amorphous In9Ge4Te87 by ML-r2SCAN with HSE06's shift (remark: a learned potential made the glass; this method failed a lab check) -> predicted Tauc gap 0.57 eV
copper(111) on a tantalum hemicarbide (0001) substrate by ML-r2SCAN+rVV10 (remark: this method failed a lab check) -> interfacial work of separation 4.43 J m-2
tungsten [Pm-3n], dilute Ti solute by ML-r2SCAN -> E_sol relative to the pure solute element -0.39 eV
MgYAgGa [Amm2] by ML-r2SCAN -> predicted bandgap energy 0.00 eV
SrPd5In7 [Imm2] by ML-r2SCAN, quasi-harmonic to first order -> r²SCAN orientation-averaged coefficient of linear thermal expansion at 300 K 15.9 ppm/K
TiTa2Co8Al [P3m1] by ML-r2SCAN -> predicted bandgap energy 0.00 eV
Hg2CdS3 [Cc], S vacancy, growth conditions giving the lowest defect formation energy by ML-r2SCAN+rVV10 with HSE06 band edges (remark: further charges may be stable) -> formation energy (EF = Eg/2) 0.67 eV
Pm-3m lanthanum aluminate (110)/F-43m aluminum phosphide (110) by ML-r2SCAN+rVV10 with HSE06 band edges -> valence band offset of the film with respect to the substrate -3.09 eV
Ca19P2N10Te (10-15) [P6_3/mmc] by ML-r2SCAN -> ionization potential 2.41 eV
post-perovskite calcium stannate, O vacancy by ML-DD-RSH-CAM (remark: further charges may be stable) -> (−/0) charge transition level above the VBM 5.55 eV
Ba3OSe2 [P-3m1] by ML-r2SCAN and r2SCAN+rVV10 -> electronic contribution to the dielectric constant 4.67
LaYB2As2O11 [C2] by ML-r2SCAN+U (remark: without LO-TO splitting) -> highest Γ-point phonon frequency 1111 cm-1